Values estimated by a neural network for real and hypothetical materials

Task: estimate the ML-r2SCAN meta-GGA result for Mn in Al at 400 K.
Answer: free energy of segregation to grain boundaries -0.10 eV

Q: What does ML-r2SCAN meta-GGA give for lithium in iridium at 600 K?
A: The free energy of segregation to grain boundaries is -0.37 eV.

Task: estimate the ML-r2SCAN meta-GGA result for lithium in iridium at 900 K.
Answer: free energy of segregation to grain boundaries -0.34 eV

Q: What does ML-r2SCAN meta-GGA give for zirconium in nickel at 700 K?
A: The free energy of segregation to grain boundaries is -1.13 eV.

Q: What does ML-r2SCAN meta-GGA give for cadmium in aluminum at 800 K?
A: The free energy of segregation to grain boundaries is -0.37 eV.

Task: estimate the ML-r2SCAN meta-GGA result for selenium in ruthenium at 500 K.
Answer: free energy of segregation to grain boundaries -1.25 eV

Task: estimate the ML-r2SCAN meta-GGA result for In in Au at 500 K.
Answer: free energy of segregation to grain boundaries -0.26 eV

Task: estimate the ML-r2SCAN meta-GGA result for hydrogen in platinum at 800 K.
Answer: free energy of segregation to grain boundaries -0.12 eV